Machine-learning estimates, not calculations

Q: What does ML-r2SCAN+rVV10 give for a rock-salt TbTe(100)/tetragonal AuI(001) stack (remark: this method failed a lab check: work of separation)?
A: The ideal work of separation is 0.62 J/m2.

Task: estimate the ML-r2SCAN+rVV10 result for a cubic ScPt(110)/cubic ZrRu(100) stack.
Answer: ideal work of separation 3.89 J/m2

Q: What does ML-r2SCAN+rVV10 give for a hcp Os(0001)/α-V₃S(101) stack?
A: The ideal work of separation is 4.63 J/m2.

Task: estimate the ML-r2SCAN+rVV10 result for a rhombohedral Sb(011̄5)/bcc Ta(111) stack.
Answer: ideal work of separation 3.38 J/m2

Q: What does ML-r2SCAN+rVV10 give for a cubic VH₂(111)/cubic YH₂(111) stack?
A: The ideal work of separation is 1.79 J/m2.

Task: estimate the ML-r2SCAN+rVV10 result for P63/mmc V2GaC(10-10) on Fm-3m Co(110).
Answer: ideal work of separation 2.79 J/m2

Task: estimate the ML-r2SCAN+rVV10 result for a cubic Nb₃Pt(110)/cubic GeTe(110) stack (remark: this method failed a lab check: work of separation).
Answer: ideal work of separation 3.01 J/m2

Q: What does ML-r2SCAN+rVV10 give for a tetragonal Ta₂Ni(110)/B2 HoRh(110) stack?
A: The ideal work of separation is 3.91 J/m2.

Task: estimate the ML-r2SCAN+rVV10 result for an orthorhombic CrB(010)/cubic Li₂S(111) stack (remark: this method failed a lab check: work of separation).
Answer: ideal work of separation 1.01 J/m2

Q: What does ML-r2SCAN+rVV10 give for a rhombohedral Pd₂₀Te₇(011̄2)/cubic BaMoO₃(100) stack?
A: The ideal work of separation is 1.49 J/m2.

Task: estimate the ML-r2SCAN+rVV10 result for a B2 TiRe(111)/D03 LaMg₃(111) stack.
Answer: ideal work of separation 3.3 J/m2

Q: What does ML-r2SCAN+rVV10 give for P42/mnm IrO2(110) on I4/mmm K2UO4(001) (remark: this method failed a lab check: work of separation)?
A: The ideal work of separation is 0.83 J/m2.

Q: What does ML-r2SCAN+rVV10 give for a tetragonal Ta₃B₂(100)/orthorhombic TcP₃(100) stack (remark: this method failed a lab check: work of separation)?
A: The ideal work of separation is 3.65 J/m2.

Task: estimate the ML-r2SCAN+rVV10 result for Fm-3m NaCl(100) on Fm-3m Xe(100).
Answer: ideal work of separation 0.12 J/m2

Q: What does ML-r2SCAN+rVV10 give for P63/mmc La(0001) on P21/c La2SiO5(010) (remark: this method failed a lab check: work of separation)?
A: The ideal work of separation is 1.14 J/m2.

Q: What does ML-r2SCAN+rVV10 give for an orthorhombic PdGe(011)/tetragonal TaAs(001) stack?
A: The ideal work of separation is 3.28 J/m2.